Surrogate-model predictions

- zinc-blende GaAs, Cu substituting for Ga paired with Zr at a Ga site: ML-predicted HSE06 binding energy of the neutral pair 1.54 eV
- monoclinic HfO2 in P21/c, Ba_Hf-Cr_i pair: surrogate HSE06 binding energy, neutral complex from neutral partners 4.92 eV
- B4 ZnO, Li atom occupying a Zn site next to P in place of one Zn atom: ML-predicted HSE06 complex binding energy for total charge +2 1.56 eV
- low quartz (SiO2), selenium at an oxygen site beside nitrogen at an oxygen site: surrogate HSE06 binding energy (positive if they attract) (N_O(0) + Se_O(0) → N_O–Se_O(0)) 0.36 eV
- wurtzite AlN, Ti on the Al site next to a Mn interstitial: ML-estimated HSE06 binding energy of the pair in charge state +4 -1.52 eV
- β-Si3N4, first-neighbour pair formed by a vacant N site and one Sn atom in place of a host Si atom: ML-estimated HSE06 (remark: shallow levels aren't counted) -1/-3 ionization level above the VBM 4.58 eV
- 3C-SiC, Al on Si's site next to interstitial Ni: ML-estimated HSE06 pair binding energy for a Fermi level at the valence band's top 1 eV
- Si-I, interstitial Cu next to interstitial Ni: ML-predicted HSE06 (remark: shallow levels aren't counted) +1/0 level relative to the VBM 0.97 eV
- germanium, complex of Te in place of one Ge atom and an O interstitial: estimated HSE06 binding energy at E_F = mid-gap 0.11 eV
- wurtzite BeO, As on O's site next to Li on Be's site: ML-HSE06 reaction energy gain for As_O(+1) + Li_Be(-1) → As_O–Li_Be(0) 1.2 eV
- cubic Y2O3 in Ia-3, interstitial Co as a nearest neighbour of the La_Y substitutional defect: estimated HSE06 (remark: shallow levels aren't counted) transition level above valence band (+2/+1) 2.35 eV
- Sc2O3 in Ia-3, As(i) carrying total charge -1, bixbyite: ML-r2SCAN migration barrier 1.14 eV